Estimated by a model fitted to DFT

1. ZrSiO4 (space group I41/amd), nearest-neighbor pair of Ti substituting for Si and Be in place of one Zr atom: surrogate HSE06 (remark: shallow levels aren't counted) -2/-3 level, VBM-referenced 5.79 eV
2. silicon, +1 state of In on Si moving with a neighbouring V_Si: ML-estimated r2SCAN long-range migration barrier 2.32 eV
3. YOF (space group R-3m), Be on the Y site paired with a Y vacancy with charge -4, rhombohedral: estimated HSE06 kinetic barrier to long-range diffusion 2.32 eV
4. HfSiO4 (space group I41/amd), complex of an yttrium atom occupying a hafnium site and a vacant oxygen site: ML-predicted HSE06 (remark: shallow levels aren't counted) (+1/-1) level measured from the valence band maximum 3.73 eV